Estimated by a model fitted to DFT

ML-HSE06 gives Mo on Sn's site next to Y on Sn's site in α-SnO (P4/nmm) (remark: shallow levels aren't counted) a depth of the +3/+2 level below the CBM of 0.48 eV.

ML-predicted HSE06 gives Cr at an interstitial site immediately neighbouring interstitial H in α-Al2O3 (R-3c) (remark: shallow levels aren't counted) a +4/+3 transition level relative to the CBM (downward) of 6.93 eV.

ML-estimated HSE06 predicts that an extra Cl atom between lattice sites immediately neighbouring W at a site normally held by Hf in HfSiO4 (I41/amd) (remark: shallow levels aren't counted) has a depth of the 0/-1 level below the CBM of 3 eV.

ML-HSE06 predicts that a single Sn atom replacing Zr next to substitutional La on the Zr site in monoclinic ZrO2 (remark: shallow levels aren't counted) has a +1/0 thermodynamic level below the CBM of 4.81 eV.

estimated HSE06 gives As on Ge's site next to interstitial N in diamond-cubic Ge (Fd-3m) (remark: shallow levels aren't counted) a +1/0 transition level relative to the CBM (downward) of 0.68 eV.

surrogate HSE06 predicts that sulfur replacing a silicon atom beside palladium at a silicon site in silicon (remark: shallow levels aren't counted) has a ε(+2/+1) measured down from the conduction band edge of 0.9 eV.

ML-estimated HSE06 predicts that a single Se atom replacing Te immediately neighbouring one P atom in place of a host Te atom in zinc-blende CdTe (remark: shallow levels aren't counted) has a distance of the +1/-1 level below the conduction band of 1.33 eV.

ML-HSE06 gives Li at a site normally held by Hf directly beside C occupying one Hf site in monoclinic HfO2 (remark: shallow levels aren't counted) a -1/-3 thermodynamic level below the CBM of 3.74 eV.

ML-estimated HSE06 gives a nearest-neighbor pair of tellurium at an oxygen site and carbon replacing a nitrogen atom in orthorhombic Si2N2O (remark: shallow levels aren't counted) a E_C − ε(+2/+1) of 6.03 eV.

surrogate HSE06 gives S on the C sublattice as a nearest neighbour of substitutional Te on the Si site in 3C-SiC (remark: shallow levels aren't counted) a transition level below conduction band (+3/+2) of 0.81 eV.

ML-predicted HSE06 predicts that Fe substituting for Ti next to P on the O site in anatase (TiO2) (remark: shallow levels aren't counted) has a +1/-2 transition level relative to the CBM (downward) of 0.81 eV.

surrogate HSE06 predicts that interstitial Mn beside substitutional Ba on the Ga sublattice in zinc-blende GaAs (F-43m) (remark: shallow levels aren't counted) has a +1/0 level below the conduction band minimum of 0.7 eV.

estimated HSE06 gives a nickel atom occupying a scandium site paired with a missing scandium atom in cubic Sc2O3 (Ia-3) (remark: shallow levels aren't counted) a distance of the -3/-4 level below the conduction band of 3.21 eV.

ML-estimated HSE06 predicts that a nearest-neighbor pair of a sodium atom at an interstitial site and a C_La substitution in hexagonal La2O3 (remark: shallow levels aren't counted) has a transition level below conduction band (+3/+2) of 4.76 eV.

estimated HSE06 gives Cd at a Zn site beside Ca at a Zn site in zinc-blende ZnS (F-43m) (remark: shallow levels aren't counted) a charge transition level (+1/0) below the conduction band minimum of 3.22 eV.

ML-predicted HSE06 gives La substituting for Ga with Se on the O sublattice as its nearest neighbour in β-Ga2O3 (remark: shallow levels aren't counted) a depth of the +2/0 level below the CBM of 2.55 eV.